{"formula": "junction between Pb0.5Ba0.5SnO3 and PbSnO3, pseudomorphic on KNbO3(001)", "xc": "an ML model of a dielectric-dependent hybrid + spin-orbit coupling", "remark": "this method failed a lab check", "electron barrier from the first layer into the second [eV]": 0.30}
{"formula": "SrTa14TiMnSi2", "sg": "Pnma", "case": "neutral Mn vacancy, Mn-rich", "xc": "ML-r²SCAN", "formation energy [eV]": 2.36}
{"formula": "Ag4MoTeO8", "sg": "No. 216", "xc": "ML-HSE", "static dielectric constant": 10.8}
{"formula": "amorphous Zn72Sn13W9Al6 oxide", "xc": "ML-r2SCAN+rVV10", "remark": "a learned potential made the glass", "density [g/cm³]": 5.94}